Estimated by a model fitted to DFT

When Si on Mo's site next to interstitial H in 2H-MoS2 (space group P63/mmc) is calculated with ML-predicted HSE06, the binding energy (positive if they attract) (between neutral defects) is 1.74 eV.

We ran surrogate HSE06 on the magnesium-tellurium pair (MgZn–TeS) in zinc-blende ZnS and found that its binding energy (positive if they attract) (Mg_Zn(0) + Te_S(+1) → Mg_Zn–Te_S(+1)) is 0.09 eV.

We ran estimated HSE06 on the tellurium-copper pair (Te_O–Cu_i) in sapphire (alumina) and found that its binding energy (positive if they attract) (Te_O(+1) + Cu_i(+2) → Te_O–Cu_i(+3)) is 0.02 eV.

When the lanthanum-beryllium pair (La_Zr–Be_i) in monoclinic zirconia is calculated with ML-estimated HSE06, the binding energy (positive if they attract) (Fermi level at the host's own trapped hole's level) is -0.03 eV.

When the boron-beryllium pair (B_Ge–Be_i) in alpha-germanium is calculated with ML-estimated HSE06, the binding energy (positive if they attract) (B_Ge(-1) + Be_i(+2) → B_Ge–Be_i(+1)) is 0.78 eV.

We ran surrogate HSE06 on the carbon-potassium pair (C_i–K_i) in quartz (silica) (space group P3_221, no. 154) and found that its binding energy (positive if they attract) (C_i(+2) + K_i(+1) → C_i–K_i(+3)) is -1.31 eV.

We ran estimated HSE06 on the aluminum-aluminum pair (AlSi–AlSi) in 4H-silicon carbide and found that its binding energy (positive if they attract) (Al_Si(-1) + Al_Si(-1) → Al_Si–Al_Si(-2)) is -0.52 eV.

We ran estimated HSE06 on Mo on Hf's site next to interstitial Cu in monoclinic HfO2 (space group P21/c) and found that its binding energy (positive if they attract) (between neutral defects) is 1.21 eV.

When the sodium-chromium pair (Na_Zn–Cr_i) in wurtzite zinc oxide (space group P6_3mc, no. 186) is calculated with ML-HSE06, the binding energy (positive if they attract) (Na_Zn(-1) + Cr_i(+1) → Na_Zn–Cr_i(0)) is 0.86 eV.

We ran surrogate HSE06 on the hafnium-magnesium pair (HfGa–MgGa) in zinc-blende gallium arsenide (space group F-43m, no. 216) and found that its binding energy (positive if they attract) (Hf_Ga(+1) + Mg_Ga(-1) → Hf_Ga–Mg_Ga(0)) is 0.31 eV.

When the lanthanum-phosphorus pair (LaIn–PIn) in zinc-blende indium phosphide (space group F-43m, no. 216) is calculated with surrogate HSE06, the binding energy (positive if they attract) (Fermi level at the conduction band's bottom) is 0.37 eV.

We ran ML-predicted HSE06 on the lutetium-fluorine pair (Lu_La–F_i) in rhombohedral lanthanum aluminate and found that its binding energy (positive if they attract) (Fermi level at the conduction band's bottom) is 0.16 eV.

We ran surrogate HSE06 on the fluorine-nitrogen pair (F_O–N_i) in ordered Hf0.5Zr0.5O2 (space group Pc, no. 7) (atomically ordered alloy) and found that its binding energy (positive if they attract) (between neutral defects) is 3.16 eV.

When the carbon-nitrogen pair (C_O–N_i) in A-type lanthanum oxide is calculated with ML-estimated HSE06, the binding energy (positive if they attract) (C_O(-2) + N_i(-1) → C_O–N_i(-3)) is 0.03 eV.

We ran surrogate HSE06 on the fluorine-hafnium pair (FN–HfGa) in wurtzite gallium nitride (space group P6_3mc, no. 186) and found that its binding energy (positive if they attract) (F_N(0) + Hf_Ga(+1) → F_N–Hf_Ga(+1)) is 0.52 eV.

We ran ML-predicted HSE06 on the phosphorus-chromium pair (P_Si–Cr_i) in c-silicon and found that its binding energy (positive if they attract) (Fermi level at mid-gap) is -0.44 eV.

When Zr on Al's site next to interstitial O in wurtzite AlN (space group P63mc) is calculated with ML-HSE06, the binding energy (positive if they attract) (Zr_Al(+1) + O_i(0) → Zr_Al–O_i(+1)) is 0.61 eV.

When the bromine-oxygen pair (Br_O–O_i) in β-gallium oxide is calculated with ML-estimated HSE06, the binding energy (positive if they attract) (Br_O(+1) + O_i(+1) → Br_O–O_i(+2)) is -0.5 eV.

When the sodium-yttrium pair (NaTi–YTi) in anatase (titanium dioxide) is calculated with estimated HSE06, the binding energy (positive if they attract) (Fermi level at the host's own trapped hole's level) is 0.03 eV.

We ran ML-predicted HSE06 on the niobium-oxygen pair (NbB–ON) in hexagonal boron nitride and found that its binding energy (positive if they attract) (Fermi level at the valence band's top) is -1.58 eV.

We ran ML-estimated HSE06 on the aluminum-nickel pair (Al_Sc–Ni_i) in C-type scandium oxide and found that its binding energy (positive if they attract) (Al_Sc(0) + Ni_i(0) → Al_Sc–Ni_i(0)) is 0.6 eV.

We ran estimated HSE06 on a cerium divacancy (VCe–VCe) in ceria (CeO2) and found that its binding energy (positive if they attract) (v_Ce(-4) + v_Ce(-2) → v_Ce–v_Ce(-6)) is -0.07 eV.

We ran surrogate HSE06 on C on O's site next to Cl on O's site in Si2N2O (space group Cmc21) and found that its binding energy (positive if they attract) (C_O(-1) + Cl_O(+1) → C_O–Cl_O(0)) is 0.95 eV.

When the copper-sodium pair (Cu_i–Na_i) in quartz-type germanium dioxide is calculated with ML-estimated HSE06, the binding energy (positive if they attract) (between neutral defects) is 2.77 eV.